Estimated by a model fitted to DFT

face-centered cubic Pt(111)/hexagonal CaAgP(101̄0) by ML-estimated r²SCAN+rVV10 (remark: this method failed a lab check: work of separation) => work of separation W_sep 2.97 J m-2
tetragonal CrO₂(100)/orthorhombic BaAg₂(112) by ML-estimated r²SCAN+rVV10 => work of separation W_sep 2.13 J m-2
Pnma LaGaO3(100) on Ia-3 Dy2O3(110) by ML-estimated r²SCAN+rVV10 => work of separation W_sep 1.88 J m-2
orthorhombic V₆Si₅(011)/hexagonal CrSb(0001) by ML-estimated r²SCAN+rVV10 => work of separation W_sep 2.75 J m-2